Learned estimates of DFT results for real and hypothetical materials:

GaTi5Se8 (P1), neutral Se vacancy, Se-rich | ML-r2SCAN meta-GGA | defect formation energy 3.3 eV
In8Cu17Mo3Ir2 (Fmmm), neutral Cu vacancy, Cu-rich | ML-r2SCAN meta-GGA | defect formation energy 0.3 eV